Rough figures, taken from calculations and perturbed at random

β-Ga2O3 (C2/m), C on O's site next to Zn on Ga's site / approximate hybrid DFT (HSE06) (remark: the host may rearrange around C_O–Zn_Ga(+5); C_O–Zn_Ga(+5) may not be converged) / complex binding energy for C_{O}^+4 + Zn_{Ga}^+1 ⇌ (C_{O}-Zn_{Ga})^+5 (positive means attraction): 4.26 eV
c-In2O3, zirconium-on-indium substitution adjacent to the oxygen self-interstitial / approximate hybrid DFT (HSE06) / complex binding energy for E_F at midgap (positive means attraction): 0.5 eV
zinc-blende SiGe (F-43m), P on Ge's site next to interstitial H, an ordered alloy / approximate hybrid DFT (HSE06) / complex binding energy for E_F at the CBM (positive means attraction): 1.17 eV
α-Al2O3, hafnium-on-aluminum substitution adjacent to the oxygen self-interstitial / approximate hybrid DFT (HSE06) (remark: the host may rearrange around O_i(+2)) / complex binding energy for E_F at the VBM (positive means attraction): 0.05 eV
diamond-cubic Ge (Fd-3m), Sb on Ge's site next to interstitial F / approximate hybrid DFT (HSE06) / complex binding energy for Sb_{Ge}^+1 + F_{i}^-1 ⇌ (Sb_{Ge}-F_{i})^0 (positive means attraction): 0.24 eV
Si, selenium on a lattice site adjacent to tellurium on a lattice site / approximate hybrid DFT (HSE06) / complex binding energy for Se_{Si}^0 + Te_{Si}^+1 ⇌ (Se_{Si}-Te_{Si})^+1 (positive means attraction): 1.11 eV
monoclinic HfO4Zr (Pc), fluorine-on-oxygen substitution adjacent to a lanthanum-on-hafnium substitution, modeled as an ordered alloy / approximate hybrid DFT (HSE06) / complex binding energy for E_F at midgap (positive means attraction): 0 eV
alpha-quartz SiO2 (P3221), As on Si's site next to F on O's site / approximate hybrid DFT (HSE06) / complex binding energy for E_F at the VBM (positive means attraction): -1.19 eV
AsGa, sulfur-on-arsenic substitution adjacent to a sulfur-on-arsenic substitution / approximate hybrid DFT (HSE06) (remark: the host may rearrange around S_As–S_As(0)) / complex binding energy for neutral defects (positive means attraction): -0.11 eV
C-type O3Y2, aluminum-on-yttrium substitution adjacent to a calcium-on-yttrium substitution / approximate hybrid DFT (HSE06) / complex binding energy for E_F at the CBM (positive means attraction): 0 eV
monoclinic GaInO4Zn (P2/m), aluminum-on-gallium substitution adjacent to a gallium vacancy defect, modeled as an ordered alloy / approximate hybrid DFT (HSE06) (remark: Al_Ga–v_Ga can rearrange into a lower defect; v_Ga can rearrange into a lower defect) / complex binding energy for Al_{Ga}^0 + Vac_{Ga}^-3 ⇌ (Al_{Ga}-Vac_{Ga})^-3 (positive means attraction): 0.5 eV
cubic BN (F-43m), carbon-on-boron substitution adjacent to a nitrogen vacancy defect / approximate hybrid DFT (HSE06) (remark: C_B–v_N can rearrange into a lower defect; v_N can rearrange into a lower defect) / complex binding energy for C_{B}^+1 + Vac_{N}^0 ⇌ (C_{B}-Vac_{N})^+1 (positive means attraction): 2.16 eV
OZn, nitrogen-on-oxygen substitution adjacent to a sulfur-on-oxygen substitution / approximate hybrid DFT (HSE06) (remark: N_O–S_O(+4) may not be converged; N_O–S_O can rearrange into a lower defect; the host may rearrange around N_O(+3); the host may rearrange around S_O(+2)) / complex binding energy for E_F at the VBM (positive means attraction): 0.71 eV
3C-CSi, carbon–silicon divacancy / approximate hybrid DFT (HSE06) (remark: v_Si can rearrange into a lower defect) / complex binding energy for Vac_{C}^+1 + Vac_{Si}^-1 ⇌ (Vac_{C}-Vac_{Si})^0 (positive means attraction): 3.66 eV
HfO2 (Pca21), N on O's site next to a vacancy of O / approximate hybrid DFT (HSE06) (remark: N_O–v_O(+6) may not be converged; a level of N_O–v_O may be missing) / complex binding energy for N_{O}^+4 + Vac_{O}^+2 ⇌ (N_{O}-Vac_{O})^+6 (positive means attraction): -0.63 eV
AlN, germanium-on-aluminum substitution adjacent to the nitrogen self-interstitial / approximate hybrid DFT (HSE06) / complex binding energy for Ge_{Al}^+1 + N_{i}^0 ⇌ (Ge_{Al}-N_{i})^+1 (positive means attraction): 0.22 eV